interface of InxAl1−xN (x = 0.125) with CdxZn1−xO (x = 0.1875) (substrate: Al0.625Ga0.375N(0001)); ML-HSE06 with spin–orbit coupling (remark: this method failed a lab check); hole barrier from the first layer into the second: -0.67 eV
interface of InxAl1−xAs (x = 0.125) with AlP1−xSbx (x = 0.375) (substrate: In0.5625Ga0.4375As0.3125P0.6875(001)); ML-HSE06 with spin–orbit coupling (remark: this method failed a lab check); hole barrier from the first layer into the second: -0.33 eV
interface of In0.4375Ga0.5625As0.875P0.125 with InxAl1−xP (x = 0.75) (substrate: Zn0.875Cd0.125Se(001)); ML-HSE06 with spin–orbit coupling (remark: this method failed a lab check); hole barrier from the first layer into the second: 0.61 eV
interface of Hg0.375Cd0.125Mg0.5Te with Zn0.125Cd0.125Mg0.75Te (substrate: CdTe(001)); ML-HSE06 with spin–orbit coupling (remark: this method failed a lab check); hole barrier from the first layer into the second: 0.35 eV